Calculated results with some random noise added

## hcp Ti, boron diffusing interstitially
approximate DFT (r2SCAN) results
migration barrier (within the (0 0 1) plane): 1.25 eV

## SrTiO3 (I4/mcm), Ca migration by the interstitial mechanism, tetragonal, charge +2
approximate hybrid DFT (HSE06) results
migration barrier (in all three dimensions): 1.24 eV

## CdTe (F-43m), C migration by the interstitial mechanism, zinc-blende, charge 0, unpaired electrons: 2
approximate hybrid DFT (HSE06) results
remark: If the spin changes on the way, to 0 unpaired electrons, the barrier in r2SCAN could be as low as 0.78 eV; If the spin changes on the way, to 0 unpaired electrons, the barrier in HSE06 could be as low as 0.80 eV
migration barrier (in all three dimensions): 0.98 eV

## rhombohedral YOF, arsenic diffusing interstitially, q = -1
approximate DFT (r2SCAN) results
remark: The lowest form's or the saddle's largest moves, in the smaller cell and then in HSE06, add up to over 0.8 Å, so HSE06's value is less sure
migration barrier (in all three dimensions): 1.02 eV